Machine-learning estimates, not calculations

With ML-HSE06 hybrid DFT, we obtain for P on Hf's site next to interstitial O in HfO2 (space group Pca21) a pair binding energy for (P(Hf)–Oᵢ)³⁻ from P(Hf)⁻ + Oᵢ²⁻ (positive means attraction) of 0.68 eV.